Surrogate-model predictions

Within surrogate HSE, a defect pair of a substitutional C impurity at the Al site and a substitutional Cd impurity at the Al site (C_Al–Cd_Al) in θ-Al2O3 (C2/m, no. 12) (remark: shallow levels aren't counted) is found to have a transition level above valence band (+1/0) of 0.93 eV.

Within ML-HSE, a defect pair of a substitutional As impurity at the S site and a substitutional K impurity at the Mo site (As_S–K_Mo) in 2H-MoS2 (P63/mmc, no. 194) (remark: shallow levels aren't counted) is found to have a transition level above valence band (0/-1) of 0.62 eV.

Within ML-HSE, a defect pair of a substitutional Si impurity at the Sb site and an interstitial F atom (Si_Sb–F_i) in zinc blende GaSb (F-43m, no. 216) (remark: shallow levels aren't counted) is found to have a transition level above valence band (0/-2) of 0.5 eV.

A defect pair of a substitutional Te impurity at the O site and an interstitial Cr atom (Te_O–Cr_i) in monoclinic HfO2 (P21/c, no. 14) was studied in estimated HSE (remark: shallow levels aren't counted), where its transition level above valence band (+8/+7) equals 0.48 eV.